# Neural-network predictions

Calculations on a Hf4CuSi4/c-BN(001) stack with ML-r2SCAN with HSE06 band edges (remark: this method failed a lab check) yield a Schottky barrier height for electrons of 3.12 eV.
Calculations on P213 CoSi(100) on Pbcn Rh2O3(100) with ML-r2SCAN+rVV10 with HSE06 band edges (remark: this method failed a lab check) yield a Schottky barrier height for electrons of 1.10 eV.
With an ML model of the study of adsorption in HSE06+D4 (starting from r2SCAN's structures), we obtain for the (001) surface of CuAsSe in Pbca, orthorhombic an energy change on oxygen adsorption using the HSE06 hybrid functional with Grimme's D4 dispersion of 1.59 eV.
Calculations on the barium hexafluorostannate (11-20)/cadmium telluride (111)B interface, coincidence cell 2 with ML-r2SCAN+rVV10 with HSE06 band edges yield a valence band lineup (BaSnF6 measured from CdTe) of -5.96 eV.
With ML-HSE06, we obtain for LiCdAlF6 in P-6c2, hexagonal an estimated Eg of 7.48 eV.
Calculations on CuPd(110) deposited on VSi-terminated trivanadium silicide (001) (A15 structure) with ML-r2SCAN+rVV10 (remark: this method failed a lab check) yield a separation work of 4.12 J/m^2.
With ML-r2SCAN, we obtain for the Ir(Li) alloy at 850 K a ΔG_seg at grain boundaries of -0.35 eV.
Calculations on PtGe2 on GaP(110) with ML-r2SCAN yield an interfacial energy σ of 0.81 J/m^2.
Calculations on the (001) surface of K2Li4SbAs in Pmm2 with ML-r2SCAN yield an E_vac − E_VBM of 1.69 eV.
With ML-r2SCAN+rVV10, we obtain for the (311) surface of CsLaTeSe in F-43m, cubic a surface energy of 0.50 J/m^2.
With an ML model of a dielectric-dependent hybrid with spin–orbit coupling, we obtain for the KTa0.5Nb0.5O3/potassium niobate heterojunction on a (001) SrGeO3 substrate (remark: this method failed a lab check) a valence band lineup (KTa0.5Nb0.5O3 measured from KNbO3) of -0.04 eV.
Calculations on the (111) surface of Ba2TiGeWO9 in P4/mmm, tetragonal with ML-r2SCAN+rVV10 yield an E_vac − E_VBM of 5.93 eV.
Calculations on the single-layer platinum disulfide/Ti2CCl2 interface with ML-r2SCAN+rVV10 yield a rigid work of separation of 0.24 J/m^2.
Calculations on the holmium monotelluride (100)/chromium nitride (100) interface with ML-r2SCAN+rVV10 with HSE06 band edges (remark: this method failed a lab check; 4f levels left out) yield a Schottky barrier height for electrons of 0.43 eV.
With ML-r2SCAN, we obtain for LaIr3Au2 in Imma, orthorhombic a modulus of elasticity in shear of 73 GPa.
With ML-r2SCAN, we obtain for ordered Na2Cd0.5Zn0.5Si2O6 in C2, monoclinic a static dielectric constant of 7.0.
With ML-r2SCAN, we obtain for CoInSe2 in I-42d, tetragonal (remark: without LO-TO splitting) a highest optical phonon frequency at Γ of 223 cm^-1.
With ML-r2SCAN, we obtain for a CoIn2/beryllium telluride (001) stack an interfacial energy σ of 0.46 J/m^2.
Calculations on I4/mcm TiSb2(101) on I4122 CdAs2(110) with ML-r2SCAN+rVV10 with HSE06 band edges (remark: this method failed a lab check) yield a Schottky barrier height for electrons of 0.25 eV.
Calculations on nickel monoaluminide (110) deposited on B-terminated rhenium diboride (0001) (rhenium diboride structure) with ML-r2SCAN+rVV10 (remark: this method failed a lab check) yield a separation work of 2.69 J/m^2.
Calculations on the lithium–strontium anti-site defect pair in LiSrB2 in P4/mmm, tetragonal (charge: 0) with ML-r2SCAN yield an E_f (close antisite pair) of 1.86 eV.
Calculations on BaCl2·6H2O in P321, trigonal with ML-r2SCAN+rVV10 yield a hole effective mass mp* of 3.7 mₑ.
With ML-r2SCAN, we obtain for a Sc3In/AlGaAs2(110) stack an interfacial energy σ of -1.10 J/m^2.
Calculations on indium(I) iodide (001) on top of germanium(110), coincidence cell 2 with ML-r2SCAN+rVV10 (remark: this method failed a lab check) yield an ideal work of separation (W_sep) of 0.76 J/m^2.
Calculations on Y2Co9Ni2Ir10Rh in Pmm2, orthorhombic with ML-r2SCAN yield a K0 of 227 GPa.
Calculations on CaSmCuO3Cl in P4/nmm, tetragonal with ML-HSE06 yield a high-frequency dielectric constant ε∞ of 4.16.
Calculations on amorphous Hf68La32 oxynitride with 45% N with ML-r2SCAN with HSE06's shift (remark: a learned potential made the glass; this method failed a lab check) yield an estimated Tauc gap of 3.26 eV.
With ML-r2SCAN+rVV10, we obtain for zinc metagermanate (0001) on top of RbLaS2(0001) (remark: this method failed a lab check) an ideal work of separation (W_sep) of 0.61 J/m^2.
Calculations on the (102) surface of Ca2CuAlO3Se in P4/nmm with ML-r2SCAN yield a surface energy of 0.93 J/m^2.
Calculations on BaMg2S3 in Immm, orthorhombic with ML-GW (G0W0 from r2SCAN) yield an estimated Eg of 3.85 eV.
With ML-r2SCAN, we obtain for the (101) surface of BeSn2N2 in P21, monoclinic (from the bulk band edges) an E_vac − E_VBM of 4.45 eV.
With ML-r2SCAN+rVV10, we obtain for amorphous Hf62Ti18Ag10Al10 oxide (remark: a learned potential made the glass) a Young's modulus (Y) of 137 GPa.